Machine-learning estimates.

AgPdCrO4 [Pca21] / ML-r2SCAN+U / CBM effective mass: 1.30 m_0